Compound; Functional; Remark; Ec − EF at the interface [eV]
film of Pm-3m NiAl(110) on Ama2 Sr2GeSe4(010); ML-r2SCAN+rVV10 with HSE06 band edges; this method failed a lab check; 0.9
film of Fd-3m LuRh2(100) on Fm-3m RbCl(100); ML-r2SCAN+rVV10 with HSE06 band edges; this method failed a lab check; 1.3
film of Pm-3m BaMoO3(111) on P-62m CaAgAs(10-10); ML-r2SCAN+rVV10 with HSE06 band edges; this method failed a lab check; 0.1
film of Im-3m Fe(100) on P4/nmm NdSF(001); ML-r2SCAN+rVV10 with HSE06 band edges; "this method failed a lab check; 4f levels left out"; -0.2
film of I4_1/amd WB(001) on I-42m Cu2CdSnS4(001); ML-r2SCAN+rVV10 with HSE06 band edges; this method failed a lab check; 0.2
film of I4/mcm Ni2B(101) on F-43m GaAs(100); ML-r2SCAN+rVV10 with HSE06 band edges; this method failed a lab check; 1.0
film of P6_3/mmc Ti3Al(10-10) on P-6m2 GaSe(0001), lattice match 2; ML-r2SCAN+rVV10 with HSE06 band edges; this method failed a lab check; 1.1
film of P6/mmm ZrB2(10-11) on P6_3/mmc SrIn2P2(0001); ML-r2SCAN+rVV10 with HSE06 band edges; this method failed a lab check; 0.9
P6/mmm SrAg5(0001) on Pm-3m ScF3(110), fit 3; ML-r2SCAN+rVV10 with HSE06 band edges; this method failed a lab check; 1.5
film of P6_3/mmc Zr2InN(0001) on Amm2 BaTiO3(010); ML-r2SCAN+rVV10 with HSE06 band edges; this method failed a lab check; 0.1
C2/m CuAl(001) on F-43m NbFeSb(100); ML-r2SCAN+rVV10 with HSE06 band edges; this method failed a lab check; 0.4
film of Pm-3m CoGa(110) on Pm-3m KZnF3(100); ML-r2SCAN+rVV10 with HSE06 band edges; this method failed a lab check; 3.1